crystal & symmetry & functional & remark & result \\
\hline
largely disordered Cd electrode on amorphous Al$_2$O$_3$ & - & ML-DFT (r2SCAN) & a learned potential made the glass & ideal work of separation with unrelaxed surfaces 0.56 J/m² \\
triclinic Rb$_2$Te$_3$H$_{14}$N$_{15}$O$_6$ & P$\bar{1}$ & ML-r2SCAN+rVV10 & - & effective mass of electrons 5.1 m0 \\